| Compound | Space group | Case | Functional | Remark | Result |
|---|---|---|---|---|---|
| NiSi64 | R-3m | Cd on Si's site | an ML model of the study of a defect (r²SCAN, against HSE06's band edges) | further charges may be stable | formation energy of the defect with the Fermi level at mid-gap, under growth conditions that favour it 2.1 eV |
| LiLuTe2 | No. 113 | neutral V_Te, Te-rich regime | ML-r²SCAN+rVV10 | - | formation energy E_f 4.2 eV |
| NiAl (110)–NaF (001) (rock salt type) interface | - | - | ML-r²SCAN+rVV10 with HSE06 band edges | - | n-type SBH 3.3 eV |
| 2L-CdGa4N2H4Cl2 | - | - | ML-r²SCAN+rVV10 | this method failed a lab check | work of separation 0.30 J/m^2 |
| amorphous Si0.8Nb0.2O2.1 on InAlAs2 | - | - | ML-r²SCAN with hybrid band edges | a learned potential made the glass; this method failed a lab check | conduction band offset (Si0.8Nb0.2O2.1 relative to InAlAs2) 1.8 eV |
| AuBiCd(11-1) slab | No. 6 | - | ML-r2SCAN | - | WF 4.2 eV |
| amorphous 68.1Ta2O5–31.9HfO2 (mol%) | - | - | ML-r²SCAN+rVV10 | a learned potential made the glass | Young's modulus (Y) 99 GPa |
| NiZr11O24 | No. 1 | - | ML-r²SCAN+U and HSE06 | - | high-frequency dielectric constant 5.1 |
| Y2S3 | Cc | S on Y's site | ML-HSE06 | further charges may be stable | (0/-1) charge transition level above the VBM 1.0 eV |
| Ga6Ru | No. 11 | - | ML-r2SCAN | - | formation energy from the elements -0.2 eV/atom |
| amorphous 78SiO2–15.2B2O3–6.7Li2O (mol%) | - | - | ML-r2SCAN | a learned potential made the glass | total dielectric constant (electronic + ionic) 4.2 |
| CaCu5V2O12 | P2 | - | ML-r2SCAN | - | plasma frequency ω_p 0.6 eV |
| VInMg2O6 | No. 14 | - | ML-r²SCAN+U | - | bulk modulus K 165 GPa |
| ScCu16Ba7O16 | No. 121 | - | ML-r2SCAN | - | bulk modulus K 76 GPa |
| triclinic HfZrO4 (101) [baddeleyite (-101)]/cubic KTaO3 (100) stack | - | - | ML-r²SCAN+rVV10 | this method failed a lab check | work of separation 1.1 J/m^2 |
| Ir7Rh(21-31) slab | No. 191 | - | ML-r2SCAN | - | r2SCAN-calculated adsorption energy E_ads for H2O -0.7 eV |
| Bi2InTl2KS6 | No. 164 | - | ML-r²SCAN+rVV10 | - | modulus of rigidity (G) 24 GPa |
| K (110)–PbO (001) (litharge type) interface | - | - | ML-r²SCAN+rVV10 with HSE06 band edges | - | n-type SBH -0.1 eV |
| MgPr6Cs2Br20 | No. 225 | - | ML-r²SCAN+rVV10 | - | hole effective mass 7 m_0 |
| a-Ge25Te6Si6Se63 | - | - | ML-HSE06 | a learned potential made the glass | predicted E_g (without band tails) 2.2 eV |
| Zn2CsS3 | No. 63 | neutral V_Zn, Zn-rich regime | ML-r2SCAN | - | formation energy E_f 3.0 eV |
| ZnRb2Br4(10-1) slab | No. 11 | - | ML-r2SCAN | - | E_vac − E_VBM 6.1 eV |
| largely disordered LaZr gate on a-Al2O3 | - | - | ML-r2SCAN | a learned potential made the glass; this method failed a lab check | EWF 3.3 eV |
| La(OF)2At·2H2O(100) slab | No. 15 | from the bulk band edges | ML-r²SCAN+rVV10 | - | E_vac − E_VBM 6.0 eV |
| OsAl gate on a-Al2O3 | - | - | ML-r2SCAN | a learned potential made the glass | work of adhesion W_ad for rigid separation 2.1 J/m^2 |
| LaCoO3 | P1 | - | ML-HSE06 | - | high-frequency dielectric constant 6.3 |
| Co5FeGe2 | No. 123 | - | ML-r2SCAN | - | plasma frequency ω_p 5.4 eV |
| amorphous Si58Al35Y7 oxide | - | - | ML-HSE06 | a learned potential made the glass | predicted E_g including tail states 5.8 eV |
| Bi (0001)–ZrO2 (001) (tetragonal zirconia structure) interface | - | - | ML-r²SCAN+rVV10 with HSE06 band edges | - | n-type SBH 1.3 eV |
| Mg3Se2S | Cc | Cl on S's site | ML-HSE06 | further charges may be stable | (+1/0) charge transition level above the VBM 3.7 eV |
| GaB26As27 | No. 119 | - | ML-r²SCAN+rVV10, quasi-harmonic to first order | - | α_V/3 at 300 K (r2SCAN) 4 ppm/K |
| palmierite-type Ba3P2O8 (0001)/zircon-type TbVO4 (100) stack | - | - | ML-r²SCAN+rVV10 with HSE06 band edges | 4f levels left out | valence-band offset (Ba3P2O8 minus TbVO4) 1.6 eV |